Calculated results with some random noise added

bulk 2H-MoS2 [P6_3/mmc], migration of the Ca interstitial, q=+2 by approximate HSE06 hybrid DFT (remark: r2SCAN's barrier changed by -0.28 eV from the smaller supercell to the larger, so it may not be converged in the cell's size) => migration barrier (within the (0 0 1) plane) 1.3 eV
corundum Al2O3 [R-3c], migration of the Ag interstitial, q=+1 by approximate HSE06 hybrid DFT => migration barrier (within the (0 0 1) plane) 1.43 eV